Estimated by a model fitted to DFT

compound  symmetry  system  method  pair binding energy (positive = bound) for As_{Si}^{+} + Sn_{C}^{0} → (As_{Si}–Sn_{C})^{+} [eV]
4H-SiC  P63mc, No. 186  Sn_{C}-As_{Si}  ML-HSE06  0.19